Neural-network predictions for materials that may not exist:

TbOI(103) surface (P4/nmm, #129)
functional: ML-r2SCAN
E_surf: 0.51 J/m2

FeTi₂NbO₈ (C2/m, #12), V_Ti×, Ti-rich
functional: ML-r2SCAN+U
ΔE_f: 13.38 eV

ZnTiO₃(0001)–Pd(111) interface
functional: ML-r2SCAN+rVV10
remark: this method failed a lab check
work of separation (WoS): 1.25 J/m2

cubic YN(100)/rhombohedral ZnPtF₆(011̄2) interface, fit 2
functional: ML-r2SCAN+rVV10 with HSE06 band edges
valence band lineup (YN measured from ZnPtF₆): 3.17 eV

hexagonal Re(0001) contact to orthorhombic AlGaN₂(010) [wurtzite (10-10)]
functional: ML-r2SCAN+rVV10 with HSE06 band edges
remark: this method failed a lab check
electron barrier height: 1.94 eV

Mg₂Tl₂SeTe₄(011̄8) surface (R3m, #160)
functional: ML-r2SCAN+rVV10
IP: 5.09 eV

silicon disulfide (SiS₂) (I4̄2d, #122), Al_Si
functional: ML-DD-RSH-CAM
remark: further charges may be stable
acceptor level (0/-) above E_v: 1.05 eV

orthorhombic K₂Se₃(100)/cubic BaZrO₃(100) junction
functional: ML-r2SCAN+rVV10
remark: this method failed a lab check
work of interfacial separation: 0.51 J/m2

Hf₂₁SnGe₆BN₃₁ (P3̄m1, #164), V_N×, N-rich
functional: ML-r2SCAN
ΔE_f: 1.68 eV

non-crystalline Si₂₄Al₇.₉Ta₂.₄O₆₅.₈
functional: an ML model of a learned potential
ρ_mass: 2.63 g/cm^3

Li₁₁ZrSb₅ (Cm, #8)
functional: ML-r2SCAN
static k value: 16.8

MgGeTeO6 (P42nm)
functional: ML-HSE06
ε_∞: 3.70

Rb₂UNpSe₆ (Fm3̄m, #225)
functional: ML-r2SCAN+rVV10
electron band mass: 2.61 m_e

Ca(OH)2·H2O (P1)
functional: ML-PBEsol
modulus of rigidity (G): 20.0 GPa

Sb₂NiZn (P6₃/mmc, #194)
functional: ML-r2SCAN+rVV10
bulk modulus: 91 GPa

Ia-3 Ho2O3(110) on C2/m TaSb2(001)
functional: ML-r2SCAN+rVV10
remark: this method failed a lab check
work of interfacial separation: 1.82 J/m2

La₂MnCuN(113) surface (P4/mmm, #123)
functional: ML-r2SCAN
WF: 2.69 eV

junction between Al₀.₀₆₂₅Ga₀.₉₃₇₅As₀.₀₆₂₅Sb₀.₉₃₇₅ and AlₓGa₁₋ₓSb (x = 0.8125), pseudomorphic on GaSb(001)
functional: ML-HSE06 with spin–orbit coupling
remark: this method failed a lab check
valence band lineup (Al₀.₀₆₂₅Ga₀.₉₃₇₅As₀.₀₆₂₅Sb₀.₉₃₇₅ measured from Al₀.₈₁₂₅Ga₀.₁₈₇₅Sb): 0.32 eV

Al₅C₃P (P6₃mc, #186)
functional: ML-r2SCAN
average linear thermal expansion coefficient at room temperature: 5.4 ppm/°C

LaAlO₃(112̄0)–Al(001) interface
functional: ML-r2SCAN+rVV10 with HSE06 band edges
electron barrier height: 1.05 eV

Er₅Ga₃ contact on AlGaAs₂(001)
functional: ML-r2SCAN with HSE06 band edges
remark: this method failed a lab check; 4f levels left out
electron barrier height: 0.49 eV

cubic LaSb(100) contact to triclinic In₄Sn₃O₁₂(001)
functional: ML-r2SCAN+rVV10 with HSE06 band edges
remark: this method failed a lab check
electron barrier height: -0.47 eV

Bi₂Si₂O₇ (Fd3̄m, #227), Biᵢ
functional: ML-r2SCAN with HSE06 band edges
remark: further charges may be stable
donor level (+/0) above E_v: 3.05 eV

Ir3Pt6Al (Cmmm), (151) surface
functional: ML-r2SCAN
WF: 5.41 eV

P2/c InTaO4(010) on P-3m1 ZrS2(0001)
functional: ML-r2SCAN+rVV10
remark: this method failed a lab check
work of interfacial separation: 0.40 J/m2

HfTa₂C (Cmmm, #65)
functional: ML-r2SCAN
estimated E_gap: 0.00 eV

YNi2GeC (Cm)
functional: ML-r2SCAN
formation energy: -0.49 eV per atom

amorphous Si84Ni16 oxynitride with 19% N
functional: ML-r2SCAN+rVV10
remark: a learned potential made the glass
energy of formation from the elements: -2.42 eV per atom

non-crystalline indium-sulfur (11 at.% In and 89 at.% S)
functional: ML-r2SCAN+rVV10
remark: a learned potential made the glass
energy of formation from the elements: -0.07 eV per atom

cubic Co(111)/orthorhombic Zn₂SnO₄(100) [spinel (110)] junction
functional: ML-r2SCAN+rVV10
remark: this method failed a lab check
work of interfacial separation: 1.89 J/m2

Ba₄Ca₅ (I4/mmm, #139)
functional: ML-r2SCAN
remark: without LO-TO splitting
top zone-centre optical mode: 151 cm-1

SrLaO2 (I41/amd), (110) surface
functional: ML-r2SCAN
E_ads(H) from r2SCAN: -0.65 eV